Estimates, from a fitted model

Columns: ML-estimated C12 [gigapascals]; ML-estimated melting point [K]
Al₂GeS | 53 1282
NaCrGaF₇ | 29.8 1141
Fe0.33Ni0.67 (Fm-3m) | 145 1658
Si5Ir3 | 136 1783
KCl₀.₆₄Br₀.₃₆ | 7.4 978
Nb₂Cu₂O₇ | 69 1639
ZrFe₂C₂ | 136 1960
Mn₆Cr | 59 1463
Mo₀.₇₁Pt₀.₂₉ | 199 2128
In₂NiO₄ | 139 2030
Mg₀.₅Fe₀.₅O | 106 2070
Yb0.75Er0.25 | 16.0 1115
RbSrF₃ (rubidium strontium fluoride) | 21.0 1373
KCsBr₂ | 6.6 908
Co₀.₆Rh₀.₄ | 159 1680
Fe₀.₈₄Ti₀.₁₆ | 100 1598
Mg₃HgBr₈ | 15.8 759
Ba12Zn17O29 | 74 1776
La₀.₉₄Fe₂.₇₇Co₀.₂₃B₂ (P6/mmm, no. 191) | 97 1718
PbMg₀.₃₅Nb₀.₆₅O₃ (Pm3̄m, no. 221) | 77 1547
Ti3P7 | 53 1519
Co0.6Fe0.4 | 148 1739
LuC12 (Fm-3m) | 132 2294
Ta₀.₀₈W₀.₉₂ | 196 3436